ML estimates for known or invented materials (not simulated directly).

tetragonal AgLaSi₃ (I4mm) by ML-r²SCAN -> maximum plasma energy ħω_p 5.84 eV
rhombohedral FMoO₂ (R3̄m) by ML-r2SCAN+U -> magnitude of the spin polarization at the Fermi level 3.3 %
La2PtCu4Ge3 (P-4m2) by ML-r²SCAN -> imaginary part of the dielectric constant due to interband transitions at 1.5 eV 19.5
monoclinic C₄H₂Cl₂N₂ (C2/c) by ML-r2SCAN+rVV10 -> predicted min. direct gap 3.88 eV
tetragonal Cu₃La₂NiSn₄ (P4̄m2) by ML-r²SCAN -> reflectance at a wavelength of 550 nm 51.1 %
Ba2Pd2Ge (C2/c) by ML-r²SCAN -> imaginary part of the dielectric constant due to interband transitions at 1.25 eV 20.6
Li2SeO4 (Fddd) by ML-r²SCAN -> e⁻ polaron eff. mass 1.23 m₀
triclinic S₈SeSr₁₂Te₃ (P1) by ML-r2SCAN with spin–orbit coupling -> linear-in-k valence-band spin-splitting parameter 0.0733 eV Å
tetragonal Ca₃Ge₂O₂₄SSr₆U₄ (P4/m) by ML-r2SCAN+U shifted to the HSE06 gap -> maximum theoretical PV efficiency for a 0.5-micrometer-thick absorber (direct absorption only) 1.7 %
Gd2O2IBr (P4mm) by ML-r2SCAN+rVV10 -> density-of-states mass md* for holes 3.29 m₀
monoclinic CaCoO₈Te₂ (C2/m) by ML-r2SCAN+U shifted to the HSE06 gap -> static refractive index n(0) 1.88
EuSc4Si2PdRu12 (P2/c) by ML-r²SCAN -> unscreened Drude plasma energy 2.81 eV
Ba4HfSnGe4 (P4/mbm) by ML-r²SCAN -> universal anisotropic index 0.33
SrBi3Se4Cl3 (I4mm) by ML-HSE06 -> predicted min. direct gap 1.43 eV
CuCoRhGa (F-43m) by ML-r²SCAN -> Young modulus 163 GPa
cubic H₆OsY₂ (Fm3̄m) by ML-r²SCAN -> energy of zero-point lattice vibrations 151 meV/atom
amorphous hafnium yttrium barium oxide (Hf₀.₇₃Y₀.₂Ba₀.₀₇O₁.₈₃) by ML-r2SCAN+rVV10 (remark: a learned potential made the glass) -> avg. CN of cations 6.49
tetragonal Ge₂MgV₅ (P4̄m2) by ML-r²SCAN -> Fermi-surface rms average of vF 1.76 ×10⁵ m/s
tetragonal MoNSc₂ (P4/mmm) by ML-r²SCAN -> mean ε2 over 800–2500 nm (interband only, no Drude term) 27.8
monoclinic CaHgO₂ (C2/m), evaluated at temperature T = 300 K by ML-r²SCAN -> lattice contribution to the thermal conductivity with 100 nm grains 7.7 W m-1 K-1
triclinic AuBaGdTe₃ (P1) by ML-r2SCAN+rVV10 -> Debye characteristic temperature 163 K
Re(0001) on La2SiO5(100) (X1 oxyorthosilicate structure) by ML-r2SCAN+rVV10 -> equilibrium interface separation deq 2.23 Å
tetragonal Ga₂IrPdSr (I4̄m2) by ML-r²SCAN -> theoretical density 8.89 g/cc
triclinic Bi₄O₁₁V₂ (P1̄), Sn_{Bi} defect by ML-HSE06 (remark: further charges may be stable) -> Ec − ε(+1/0) 1.49 eV
tetragonal FeGe₂Ni₉ (P4/mmm) by ML-r²SCAN -> maximum phonon gap 4 1/cm
trigonal Cl₆MgSbTl (P312) by ML-r2SCAN with spin–orbit coupling -> linear-in-k valence-band spin-splitting parameter 0.0777 eV Å
orthorhombic Cu₁₅La₂Si₃Sr (Pnma) by ML-r²SCAN -> minimum unscreened plasma frequency 2.33 eV
NaFe3CoTeO9 (P-31c) by ML-r2SCAN+U -> predicted V(dE_g/dV) 0.94 eV
monoclinic In₅Sc₆Zn (P2/m) by ML-r²SCAN -> mean ε2 over 800–2500 nm (interband only, no Drude term) 26.4
monoclinic CaFeHfO₅ (C2/c) by ML-r²SCAN -> μ0M 0.001 T
monoclinic MoO₆Sr₂Ti (C2/m), evaluated at temperature T = 300 K by ML-r²SCAN -> lattice thermal diffusivity (D_lat) 1.57 mm²/s
orthorhombic CrSc₂Zr₄ (Cmmm) by ML-r²SCAN -> spin polarization ratio at the Fermi level 1 %